## C$_{13}$H$_{13}$F$_{2}$BrSb$_{2}$ (P-1)
ML-r2SCAN + SOC results
spin splitting Δ$_{CB}$: 0.0 meV

## CsKU2Ga2P4O20 (C2/c)
ML-r²SCAN results
maximum magnetic moment on an individual atom: 0.95 μ_B

## RaBe(PO$_{4}$)F (Cc)
ML-r²SCAN results
cohesive energy E$_{c}$ including the spin-orbit interaction: 5.79 eV/atom

## K$_{2}$SrBeP$_{2}$ (potassium strontium beryllium phosphide) (Ibam)
ML-r²SCAN results
magnetic moment: 0.000 μB per atom

## Nb$_{2}$Cu$_{3}$Sb$_{2}$C$_{16}$ (R-3m)
ML-r²SCAN results
bulk modulus (K): 98 GPa

## Hf$_{4}$MgZr$_{8}$In$_{2}$Bi$_{15}$ (P4/nmm)
ML-r²SCAN results
imaginary dielectric function ε$_{2}$ (interband only) at 3 eV: 18.3

## MgWS4 (C2/c)
ML-r2SCAN+rVV10 results
single-crystal elastic constant C11: 57 GPa

## Ca$_{4}$CdS$_{5}$ (calcium cadmium sulfide) (P1)
ML-r2SCAN+rVV10 shifted to the HSE06 gap results
real part of the refractive index for E ∥ c at 589 nm: 2.33